Approximate values from a learned model for materials that may not exist.

LiCaP (#62)
functional: ML-r2SCAN
elastic shear modulus: 41.5 GPa

Ag4HgP12 (#14)
functional: ML-r2SCAN
formation energy from the elements: -0.02 eV per atom

C11H16N2O4S (#4)
functional: ML-r2SCAN+rVV10
effective mass of electrons: 7.6 mₑ

Co3InSnSe2 (#166)
functional: ML-r2SCAN
predicted energy band gap: 0.04 eV

BaZrO3(100) (Pm-3m)/CuAlO2(01-12) (R-3m) heterojunction
functional: ML-r2SCAN+rVV10 with HSE06 band edges
Ev(BaZrO3) - Ev(CuAlO2): -1.92 eV

Al2HgO4 (#12)
functional: ML-r2SCANh
ion-clamped dielectric constant: 3.71

amorphous Si0.59La0.27Zr0.14O1.548N0.211
functional: ML-r2SCAN with HSE06's shift
remark: a learned potential made the glass; this method failed a lab check
predicted Tauc gap energy ET: 4.92 eV

N23H16O (#2)
functional: ML-r2SCAN+rVV10
formation energy from the elements: -0.03 eV per atom

amorphous Sn24Se35S41
functional: ML-r2SCAN+rVV10
remark: a learned potential made the glass
modulus of elasticity: 18.8 GPa

Al0.75Ga0.25As0.6875Sb0.3125/Al0.8125Ga0.1875As0.125P0.875 on InP(001)
functional: ML-HSE06+SOC
remark: this method failed a lab check
Ev(Al0.75Ga0.25As0.6875Sb0.3125) - Ev(Al0.8125Ga0.1875As0.125P0.875): 0.47 eV

Li2In2O7 (I41/amd)
functional: ML-r2SCAN+U
hole effective mass: 3.16 mₑ

Rb3Mg4NpS7 (#7)
functional: ML-r2SCAN+rVV10
hole effective mass: 12.0 mₑ

N in W at 750 K
functional: ML-r2SCAN
Gibbs free energy of grain boundary segregation: -2.80 eV

Cs2GeF6(111) (Fm-3m)/SrCO3(001) (Pnma) heterojunction
functional: ML-r2SCAN+rVV10 with HSE06 band edges
Ev(Cs2GeF6) - Ev(SrCO3): -3.91 eV

Sc2Ti2O7 (C2/c), (11-1) surface
functional: ML-r2SCAN
ionization energy: 7.26 eV

WReC2 (Imm2)
functional: ML-r2SCAN
plasma frequency: 4.46 eV

Nb2B3(010) (Cmcm)/AlP(110) (F-43m) contact
functional: ML-r2SCAN+rVV10 with HSE06 band edges
remark: this method failed a lab check
n-type Schottky barrier height: 0.88 eV

Ra3Ac(BO3)3 (#148), (01-12) facet, from the bulk band edges
functional: ML-r2SCAN
ionization energy: 4.67 eV

ZnB2ZrN4 (C2/m)
functional: ML-r2SCAN
elastic shear modulus: 57 GPa

1L-ZrSe2/Ta2Se
functional: ML-r2SCAN+rVV10
unrelaxed separation energy per unit area: 0.41 J/m^2

ZnGa2SiP4 (#121), (102) facet
functional: ML-r2SCAN
ionization energy: 5.61 eV

P-3m1 PtTe2(0001) on R3m BaTiO3(11-20)
functional: ML-r2SCAN+rVV10 with HSE06 band edges
remark: this method failed a lab check
n-type Schottky barrier height: 1.04 eV

HfZrCu2SnGeAs2 (#65)
functional: ML-r2SCAN
bulk resistivity at room temperature: 22.1 μΩ·cm

B4H11NO2S (Pmn21)
functional: ML-r2SCAN+rVV10
effective mass of electrons: 1.42 mₑ